1. trigonal KZnFeSi3H10 in P312, trigonal: ML-r2SCAN+SOC spin splitting of the valence band 2.92 meV
2. tetragonal Ba15La2Ga10Sn3Pt4 in P42/mmc, tetragonal: ML-DFT (r2SCAN) v_F,rms 2.43 ×10⁵ m/s
3. trigonal MgLa2HfTe6 in P-31m, trigonal: ML-r2SCAN+rVV10 net magnetic moment μ 0.000 μ_B/atom
4. orthorhombic La4Co2Ag in Cmcm, orthorhombic: ML-DFT (r2SCAN) elastic stiffness constant C66 12.6 GPa